Calculated results with some random noise added

{"compound": "monoclinic HfO2", "space_group": "P21/c", "system": "C on O's site next to C on O's site", "method": "approximate HSE06", "remark": "a level of C_O–C_O may be missing", "binding energy (positive if they attract) (C_O(-2) + C_O(+1) → C_O–C_O(-1)) [eV]": 3.86}
{"compound": "alpha-gallium nitride", "system": "defect pair of a Mg-on-Ga substitution and a C-on-Ga substitution (MgGa–CGa)", "method": "approximate HSE06", "binding energy (positive if they attract) (C_Ga(+2) + Mg_Ga(-1) → C_Ga–Mg_Ga(+1)) [eV]": 1.45}
{"compound": "diamond cubic Si", "space_group": "Fd-3m", "system": "interstitial C next to interstitial C", "method": "approximate HSE06", "binding energy (positive if they attract) (C_i(0) + C_i(0) → C_i–C_i(0)) [eV]": 3.68}
{"compound": "m-zirconia", "system": "defect pair of a La-on-Zr substitution and a Ga-on-Zr substitution (LaZr–GaZr)", "method": "approximate HSE06", "remark": "the host may rearrange around Ga_Zr–La_Zr(+1); a lower state of Ga_Zr–La_Zr(+1) may be missing; the host may rearrange around Ga_Zr(+1)", "binding energy (positive if they attract) (Ga_Zr(+1) + La_Zr(0) → Ga_Zr–La_Zr(+1)) [eV]": 1.73}